Estimated by a model fitted to DFT

o-HfO2 (space group Pca21), interstitial O immediately neighbouring substitutional Te on the O site; estimated HSE06; fixed-charge binding energy (q = +2): 2.18 eV
zinc-blende SiC, F in place of one Si atom beside Be in place of one Si atom; surrogate HSE06; pair binding energy (Be_Si(-1) + F_Si(+2) → Be_Si–F_Si(+1)): 2.39 eV